Machine-learning estimates, not calculations

{"compound": "cubic CeO2", "system": "nearest-neighbour configuration of a vacancy left by a missing O atom and an interstitial Cr atom", "method": "ML-predicted HSE06", "binding energy (positive if they attract) (v_O(+2) + Cr_i(+4) → v_O–Cr_i(+6)) [eV]": -0.72}
{"compound": "sapphire (Al2O3)", "system": "substitutional Sn on the Al site paired with F substituting for O at nearest-neighbour distance", "method": "ML-HSE06", "binding energy (positive if they attract) (F_O(+1) + Sn_Al(+1) → F_O–Sn_Al(+2)) [eV]": -0.59}
{"compound": "c-BN", "system": "nearest-neighbor pair of a zirconium atom occupying a boron site and chlorine in place of one nitrogen atom", "method": "surrogate HSE06", "charge-conserving binding energy for Cl_N(+2) + Zr_B(+1) → Cl_N–Zr_B(+3) [eV]": -1.31}
{"compound": "3C-SiC", "system": "Br substituting for Si and Al at a site normally held by C on neighbouring sites", "method": "surrogate HSE06", "energy released by the reaction Al_C(-1) + Br_Si(+1) → Al_C–Br_Si(0) [eV]": 2.01}
{"compound": "monoclinic ZrO2", "system": "complex of substitutional Si on the Zr site and an interstitial Na atom at nearest-neighbour separation", "method": "ML-estimated HSE06", "E_B (neutral) [eV]": 1.29}
{"compound": "wurtzite ZnO", "space_group": "P63mc", "system": "interstitial C next to interstitial Li", "method": "ML-HSE06", "neutral complex dissociation energy [eV]": 0.42}
{"compound": "2H-MoS2", "system": "C on the S site next to a F_i interstitial", "method": "ML-predicted HSE06", "Fermi-level-dependent binding energy at the conduction band's bottom [eV]": -0.06}
{"compound": "β-Ga2O3", "system": "Ag_Ga substitution next to a V_Ga vacancy", "method": "estimated HSE06", "fixed-charge binding energy for Ag_Ga(0) + v_Ga(+1) → Ag_Ga–v_Ga(+1) [eV]": 1.4}
{"compound": "zinc-blende ZnS", "space_group": "F-43m", "system": "vacancy on the Zn sublattice and the I-on-S substitution on neighbouring sites", "method": "ML-HSE06", "association energy for I_S(+1) + v_Zn(-2) → I_S–v_Zn(-1) [eV]": 1.77}
{"compound": "hexagonal GeO2", "system": "Ca on Ge's site next to P on Ge's site", "method": "ML-predicted HSE06", "binding energy with pair and constituents neutral [eV]": 4.86}
{"compound": "SiGe, ordered as zinc blende (the real alloy is random)", "system": "Al occupying one Ge site paired with the C_i defect at nearest-neighbour distance", "method": "ML-HSE06", "energy lowering upon pairing, Al_Ge(-1) + C_i(0) → Al_Ge–C_i(-1) [eV]": 0.56}
{"compound": "monoclinic HfO2", "space_group": "P21/c", "system": "Te_O-W_Hf complex", "method": "ML-estimated HSE06", "energy released by the reaction Te_O(0) + W_Hf(+1) → Te_O–W_Hf(+1) [eV]": 0.81}
{"compound": "cubic Y2O3", "space_group": "Ia-3", "system": "B at an Y site next to a P atom occupying an Y site", "method": "ML-predicted HSE06", "binding energy (positive if they attract) (Fermi level at the conduction band's bottom) [eV]": 0.5}
{"compound": "wurtzite GaN", "system": "extra H atom between lattice sites paired with the Cu interstitial at nearest-neighbour distance", "method": "ML-HSE06", "association energy for Cu_i(+1) + H_i(+1) → Cu_i–H_i(+2) [eV]": -0.1}
{"compound": "HfZrO4", "space_group": "Pc", "system": "Al_Zr-Cd_Hf pair, an ordered alloy", "method": "ML-HSE06", "binding energy (positive if they attract) (Al_Zr(+1) + Cd_Hf(0) → Al_Zr–Cd_Hf(+1)) [eV]": 1.25}
{"compound": "wurtzite AlN", "space_group": "P63mc", "system": "Zn occupying one Al site with P occupying one N site as its nearest neighbour", "method": "ML-predicted HSE06", "energy gain upon P_N(+2) + Zn_Al(0) → P_N–Zn_Al(+2) [eV]": 2.01}
{"compound": "CaF2", "space_group": "Fm-3m", "system": "nearest-neighbour pair of the Ca monovacancy and the N_i defect", "method": "surrogate HSE06", "energy released by the reaction v_Ca(-2) + N_i(+1) → v_Ca–N_i(-1) [eV]": 2.25}
{"compound": "cubic BAs", "space_group": "F-43m", "system": "one As atom in place of a host B atom and interstitial O on neighbouring sites", "method": "ML-estimated HSE06", "complex binding energy for total charge +2 [eV]": 0.11}
{"compound": "zinc-blende GaP", "space_group": "F-43m", "system": "nearest-neighbour pair of the S-on-P substitution and C occupying one P site", "method": "surrogate HSE06", "binding energy with the Fermi level at the conduction band's bottom [eV]": 0.38}
{"compound": "zinc-blende GaSb", "space_group": "F-43m", "system": "Cl_Sb-Se_Sb pair", "method": "ML-predicted HSE06", "Fermi-level-dependent binding energy at the conduction band's bottom [eV]": 0.43}
{"compound": "Cu2O", "space_group": "Pn-3m", "system": "Mg on Cu's site next to Zr on Cu's site", "method": "ML-HSE06", "association energy for Mg_Cu(0) + Zr_Cu(0) → Mg_Cu–Zr_Cu(0) [eV]": 0.83}
{"compound": "zinc-blende InP", "system": "one Ga atom in place of a host P atom paired with substitutional Al on the In site at nearest-neighbour distance", "method": "ML-HSE06", "pair binding energy (Al_In(0) + Ga_P(-2) → Al_In–Ga_P(-2)) [eV]": -0.04}
{"compound": "α-BeO", "system": "single Fe atom replacing Be and Sr on the Be sublattice on neighbouring sites", "method": "estimated HSE06", "neutral binding energy [eV]": 0.28}
{"compound": "In0.5Ga0.5As, with In and Ga in alternate (001) planes (the real alloy is mostly random)", "system": "Mg on In's site next to Na on Ga's site", "method": "surrogate HSE06", "neutral binding energy [eV]": 0.3}